Learned estimates of DFT results for possibly hypothetical materials (not calculations).

SnK4F3 (I-43m, cubic), (110) slab
functional: ML-DFT-r2SCAN
ionization potential: 2.62 eV

In2K3Te4 (P1, triclinic)
functional: ML-r²SCAN and r²SCAN+rVV10
static dielectric constant: 9.7